Zn<sub>4</sub>Au<sub>6</sub>Ag [I-42m]; ML-r2SCAN; formation enthalpy: -0.15 eV/atom
KGaH4 [Pnma]; ML-r2SCAN; static dielectric constant ε<sub>0</sub>: 7.1
Cr<sub>3</sub>MoN<sub>4</sub> [Pm-3m], (110) surface; ML-r2SCAN+rVV10; work function Φ: 4.04 eV
TiN(001) on YF3(001) (β-YF3 structure); ML-r2SCAN+rVV10 with HSE06 band edges; φ<sub>Bn</sub>: 2.89 eV
amorphous Si-Sr-Al-O-N (cation ratio Si:Sr:Al = 73:19:8, N/(N+O) = 0.29); ML-r2SCAN with HSE06's shift (remark: a learned potential made the glass; this method failed a lab check); estimated Tauc gap energy E<sub>T</sub>: 5.39 eV
Zr<sub>2</sub>Sc<sub>2</sub>O<sub>7</sub> [Amm2]; ML-HSE06; ε<sub>inf</sub>: 4.28
RbTiO3 [P-1]; ML-r2SCAN; incompressibility: 42.8 GPa
junction between La<sub>x</sub>Y<sub>1−x</sub>InO<sub>3</sub> (x = 0.5) and PbSnO<sub>3</sub> on Ba<sub>0.5</sub>Pb<sub>0.5</sub>SnO<sub>3</sub>(001); an ML model of a dielectric-dependent hybrid+SOC (remark: this method failed a lab check); conduction-band edge of PbSnO<sub>3</sub> above that of La<sub>0.5</sub>Y<sub>0.5</sub>InO<sub>3</sub>: -1.22 eV